Within ML-r2SCAN+rVV10 with HSE06 band edges, monolayer WSSe (S side down) on Au(100) (remark: this method failed a lab check) is found to have an n-type SBH of 0.66 eV.

Within ML-DFT (r2SCAN), an Os contact to AlSb(001) is found to have an energy per unit interface area of 1.51 J m-2.

The (11-1) facet of monoclinic Sc$_6$As$_4$Pd$_2$O$_{21}$ (P2$_1$/c, #14) (from the bulk band edges) was studied in ML-DFT (r2SCAN), where its ionization energy equals 6.30 eV.

Within ML-r2SCAN+rVV10, the ZrSiSe/monolayer h-BN contact is found to have a rigid work of separation of 0.27 J m-2.

rhombohedral NaSmS$_2$ (R-3m, #166) was studied in ML-r2SCAN+rVV10 (remark: 4f levels left out), where its predicted bandgap equals 2.51 eV.

Within ML-r2SCAN+rVV10 with HSE06 band edges, Fm-3m Pt(110) on C2/c LuNbO4(110) (remark: this method failed a lab check) is found to have an n-type SBH of 2.38 eV.

Within ML-HSE06 on a learned potential's paths, vacancy-mediated Sr self-diffusion in tetragonal Sr$_5$As$_3$F (I4/mcm, #140) (ion charge: 2, path: the easiest) is found to have a migration energy of 0.69 eV.

The (010) surface of HfSi2SnO8 (C2/m) was studied in ML-DFT (r2SCAN), where its ionization energy equals 7.91 eV.

In$_{16}$Al$_8$S$_{76}$ glass was studied in ML-r2SCAN with HSE06's shift (remark: a learned potential made the glass; this method failed a lab check), where its predicted Tauc gap equals 2.06 eV.

Within ML-r2SCAN on a learned potential's paths, Sc migration by the vacancy mechanism in Sc2RuSn (P4/mmm) (path: the easiest) is found to have a migration energy of 1.02 eV.

P63mc CdSe(11-20) on I-42d CuGaSe2(110) was studied in ML-r2SCAN+rVV10 with HSE06 band edges, where its valence-band offset (CdSe minus CuGaSe$_2$) equals -0.71 eV.

Within ML-HSE06+SOC, the junction between In$_x$Ga$_{1-x}$As (x = 0.5625) and ZnSe$_{1-x}$Te$_x$ (x = 0.625), coherently strained to (001)-oriented AlAs$_{0.25}$Sb$_{0.75}$ (remark: this method failed a lab check) is found to have a valence-band offset (In$_{0.5625}$Ga$_{0.4375}$As minus ZnSe$_{0.375}$Te$_{0.625}$) of 0.31 eV.

hexagonal TiNiB$_4$ (P6/mmm, #191) was studied in ML-DFT (r2SCAN), where its electron-phonon resistivity at 300 K equals 22.7 μΩ·cm.

trigonal La$_2$O$_2$S (P-3m1, #164) was studied in ML-DFT (r2SCAN), where its static dielectric constant equals 16.0.

the Pm-3m LaSn$_3$(111)/P6$_3$/mmc WS$_2$(0001) interface was studied in ML-r2SCAN+rVV10 (remark: this method failed a lab check), where its work of separation (WoS) equals 0.47 J m-2.

Within ML-r2SCAN with HSE06 band edges, a vacant O site (VO) in monoclinic ordered Ba$_{1.5}$Sr$_{0.5}$ScTaO$_6$ (P2$_1$/m, #11) (remark: further charges may be stable) is found to have a trap level E$_t$ − E$_v$ (+/0) of 4.23 eV.

56SiO$_2$–30GeO$_2$–14MgO glass (mol%) was studied in ML-r2SCAN with HSE06's shift (remark: a learned potential made the glass; this method failed a lab check), where its predicted Tauc gap equals 5.32 eV.

Within ML-r2SCAN with hybrid band edges, the TiMgO$_3$/GaN interface (remark: a learned potential made the glass; this method failed a lab check) is found to have a conduction band discontinuity (TiMgO$_3$ minus GaN) of 1.02 eV.

Within ML-DFT (r2SCAN), filled skutterudite SmFe4P12 (remark: 4f levels left out) is found to have a predicted bandgap of 0.00 eV.

a crystalline Ta$_3$YN$_4$ gate on HfSiO$_4$, with 7 interfacial O atoms per nm² was studied in ML-DFT (r2SCAN) (remark: a learned potential made the glass), where its unrelaxed work of adhesion equals 2.99 J m-2.

Fm-3m Ag(100)/I-4 BPO$_4$(100) was studied in ML-r2SCAN+rVV10 with HSE06 band edges (remark: this method failed a lab check), where its n-type SBH equals 1.54 eV.

K3Li5Pa2Se2S6 (Pm) was studied in ML-r2SCAN and r2SCAN+rVV10, where its clamped-ion dielectric permittivity ε(∞) equals 4.95.

Within ML-DFT-PBEsol, the (10-13) facet of hexagonal ScMgAl (P6$_3$/mmc, #194) is found to have a γ$_{surf}$ of 1.28 J m-2.

Within ML-hybrid DFT (HSE06), F on Se's site in V2Se5 (C2/m) (remark: further charges may be stable) is found to have a trap level E$_t$ − E$_v$ (+/0) of 0.18 eV.